Estimates for ideal, clean interfaces

formula; functional; remark; work of separation [J/m²]
film of tetragonal NbAs(001) on tetragonal CuAu(101); ML-predicted r²SCAN+rVV10; -; 3.65
film of tetragonal Na₃PaF₈(110) on cubic Si(110); ML-predicted r²SCAN+rVV10; -; 0.78
film of trigonal La₂O₂S(0001) on SiO₂(001) (I4̄2d); ML-predicted r²SCAN+rVV10; -; 2.33
Fm-3m Co(100) on R3m GeTe(11-20); ML-predicted r²SCAN+rVV10; this method failed a lab check: work of separation; 2.21